Estimates, from a fitted model

# ML-estimated bulk modulus [GPa]; ML-estimated melting point [kelvin]; ML-estimated volume per atom [Å³ per atom]; ML-estimated formation enthalpy [eV/atom]; ML-estimated Young's modulus [GPa]
Ba(ZnSn3)4 | 49 685 26.6 -0.16 60
Ce0.79La0.21O1.935 | 190 2700 13.78 -3.80 206
SmCo4In8 | 90 1167 19.16 -0.18 124
SrCrF5 | 58 1321 14.09 -3.53 79
FeB12 | 230 1953 7.04 -0.12 474
YBPd3 | 150 1560 14.23 -0.71 154
CoO3Rb | 31 842 16.46 -1.21 37.7
La0.9Ca0.1MnO3 | 140 2005 11.98 -2.96 173